formula & space group & case & functional & remark & result \\
\hline
AsO$_{4}$P & R3 & - & ML-r2SCAN0 & - & electronic permittivity 2.73 \\
(201) AgBrCaTe surface & P4/nmm & from the bulk band edges & ML-r2SCAN & - & ionization energy 4.93 eV \\
Ga$_{2}$Mg$_{6}$S$_{2}$Te$_{7}$ & Cc & - & ML-r2SCAN and r2SCAN+rVV10 & - & electronic permittivity 5.64 \\
Ni8IrPdO12 & R-3c & - & ML-r2SCAN & - & mean linear thermal expansion at 300 K 8.5 ppm/K \\
weberite-type Gd$_{3}$NbO$_{7}$ & C222$_{1}$ & - & ML-HSE06 & - & electronic permittivity 4.22 \\
MnNbSe$_{4}$V & Cm & - & ML-r2SCAN & - & predicted band gap 0.04 eV \\
amorphous Si65Sr35 oxide & - & - & ML-r2SCAN with HSE06's shift & a learned potential made the glass; this method failed a lab check & predicted Tauc gap 6.20 eV \\
C$_{26}$H$_{28}$Br$_{2}$N$_{4}$O$_{2}$RuS$_{2}$ & C2 & - & ML-r2SCAN+rVV10 & - & formation energy -0.11 eV/atom \\
amorphous W63Cu14N12Hf11 & - & - & ML-r2SCAN & a learned potential made the glass & formation energy 0.16 eV/atom \\
BrCu$_{3}$La$_{7}$O$_{13}$ & F$\bar{4}$3c & - & ML-r2SCAN & without LO-TO splitting & highest zone-center phonon frequency 605 cm-1 \\
(100) SbYZr surface & P1 & - & ML-r2SCAN & - & surface energy 1.19 J/m2 \\
AlH$_{2}$O$_{8}$PSr$_{2}$ & Ama2 & - & an ML model of an optimally tuned hybrid with spin-orbit coupling & - & predicted band gap 8.72 eV \\
CH$_{5}$N$_{7}$O$_{3}$ & C2/c & temperature: 300 & ML-r2SCAN+rVV10 & - & mean lattice thermal conductivity with one isotope of each element at 300 K by the Boltzmann equation in r2SCAN 2.26 W/(m K) \\
CuAu (101) in contact with calcite-type MgCO$_{3}$ (10$\bar{1}$4) & - & - & ML-r2SCAN+rVV10 with HSE06 band edges & - & electron barrier 3.09 eV \\
Li2SrCdIn2P4 & I-4 & - & ML-r2SCAN & - & shear modulus 32.8 GPa \\
Y4MnZn12 & Im-3m & - & ML-r2SCAN & - & bulk modulus 77 GPa \\
SrVSn2O7 & Cmcm & - & ML-r2SCAN+U & - & shear modulus 70 GPa \\
(10$\bar{1}$1) AlF$_{6}$Fe surface & R$\bar{3}$ & from the bulk band edges & ML-r2SCAN+U & - & ionization energy 11.30 eV \\
Al$_{0.46}$Y$_{0.36}$Si$_{0.14}$Ti$_{0.04}$O$_{x}$ glass & - & - & ML-r2SCAN & a learned potential made the glass & predicted gap with tail states 3.68 eV \\
W & P63/mmc & dilute La solute & ML-r2SCAN & - & heat of solution from its element 5.47 eV \\
AgBaCuTe$_{2}$ & Pnma & hydrogen interstitial (H$_{\mathrm{i}}$) & an ML model of the study of a defect (r2SCAN, against HSE06's band edges) & further charges may be stable & defect's formation energy in mid-gap, under the growth that favours it 1.62 eV \\
ScPt4Sb & C2/m & - & ML-r2SCAN & - & formation energy -0.71 eV/atom \\
(100) P$_{2}$Sr$_{2}$Te$_{6}$ surface & P2$_{1}$/c & - & ML-r2SCAN & - & surface energy 0.19 J/m2 \\
La3RhO6 & R-3 & (21-34) surface & ML-r2SCAN & - & ionization energy 2.99 eV \\